Learned estimates of DFT results for possibly hypothetical materials (not first-principles results)

Rh(001) on Ga2O3(01−12) (corundum structure) was studied in ML-r2SCAN+rVV10 with HSE06 band edges, where its Schottky barrier to the conduction band equals 1.6 eV.
the In (101)–Sn-terminated orthorhombic perovskite-structured CaSnO<sub>3</sub> (010) interface was studied in ML-r2SCAN+rVV10 with HSE06 band edges, where its Schottky barrier to the conduction band equals 1.0 eV.
Within ML-r2SCAN+rVV10 with HSE06 band edges, the Pd (111)–rock salt-structured MgO (001) interface is found to have a Schottky barrier to the conduction band of 4.1 eV.
the Ru (0001)–orthorhombic perovskite-structured YAlO<sub>3</sub> (001) interface was studied in ML-r2SCAN+rVV10 with HSE06 band edges, where its Schottky barrier to the conduction band equals 3.5 eV.
Within ML-r2SCAN+rVV10 with HSE06 band edges, the Cu (111)–spinel-structured MgGa<sub>2</sub>O<sub>4</sub> (001) interface is found to have a Schottky barrier to the conduction band of 1.7 eV.
Within ML-r2SCAN+rVV10 with HSE06 band edges, CoAl(110) on CaMoO4(001) (scheelite structure) is found to have a Schottky barrier to the conduction band of 0.6 eV.
Within ML-r2SCAN+rVV10 with HSE06 band edges, the CuPd (110)–Ca-terminated orthorhombic perovskite-structured CaTiO<sub>3</sub> (010) interface is found to have a Schottky barrier to the conduction band of 1.5 eV.
Within ML-r2SCAN+rVV10 with HSE06 band edges, the Cu (111)–wolframite-structured InTaO<sub>4</sub> (−111) interface is found to have a Schottky barrier to the conduction band of 2.1 eV.